Estimates, from a fitted model

# ML-estimated bulk modulus [GPa]
TiV2O7 = 58
Rb2PbI6 = 11.4
YbH3 = 56
Mg0.92Cu0.08F2 = 95
Dy2Zr12P7 = 127
FeGe2HO6 = 94
Yb3Pt = 40.8
Ti6Al0.25Fe0.75SiC4 = 184
Sn0.9Sb0.1Au = 79
KHfSN = 87
Nd2ScC3B6 = 157
Tl5.52Li0.48SeI4 = 17.1
Zr2AlO = 148
Mg3SO6 = 96
Y0.82Ho0.18Co5 = 127
Ni3F = 166
CaDy2Bi2O7 = 86
YLi (Fm-3m, no. 225) = 30.4
Fe0.15Cr0.45Mn0.6Ga0.6Co0.6Cu0.6O4 = 155
MgSiS3 = 53
TaIr0.495C0.495 = 300
BaCrS4 = 32.9
EuS3Zn2 = 57
H3O8 = 8.7
Eu(NO3)3 = 26.1
SrGdGe4As7 = 53
Sc0.3Yb1.7Ge2O7 = 149
Te11Pd34 = 132
CaPt2O5 = 129
Mn6.72Y0.28C3 = 175
Ni10Bi3 = 143
Pr2Pt2O7 (Fd-3m) = 196